Estimated by a model fitted to DFT

Task: estimate the surrogate HSE06 result for a nearest-neighbor Al_Hf–Re_Hf pair in monoclinic HfO2 [No. 14] (remark: shallow levels aren't counted).
Answer: transition level above valence band (+1/0) 2.92 eV